Calculated results with some random noise added

Q: What does approximate HSE06 give for a pair made of Ca substituting for Al and F substituting for O in alpha-aluminum(III) oxide?
A: The binding energy E_b for Ca_Al^{0} + F_O^{+} ⇌ (Ca_Al-F_O)^{+} (positive = bound) is 0.52 eV.

Q: What does approximate HSE06 give for a pair made of F substituting for N and a Ga monovacancy in gallium mononitride (GaN)?
A: The E(+/0) - E_VBM is 1.22 eV.

Task: estimate the approximate HSE06 result for a pair made of La substituting for Hf and Zr substituting for Hf in hafnium(IV) oxide (HfO2) (space group Pca2_1).
Answer: binding energy E_b for neutral pair from neutral constituents (positive = bound) -0.13 eV

Q: What does approximate HSE06 give for a pair made of Ga substituting for Hf and Sr substituting for Hf in ordered Hf0.5Zr0.5O2 (space group Pc) (chemically ordered alloy) (remark: the host may rearrange around Ga_Hf–Sr_Hf(0))?
A: The binding energy E_b for Ga_Hf^{0} + Sr_Hf^{0} ⇌ (Ga_Hf-Sr_Hf)^{0} (positive = bound) is 1.49 eV.